Predictions of a model fitted to DFT (not calculations)

Calculations on the (210) facet of orthorhombic Nd₂TiO₅ with ML-DFT-r2SCAN (remark: 4f levels left out) yield an ionization potential (IP) of 6.15 eV.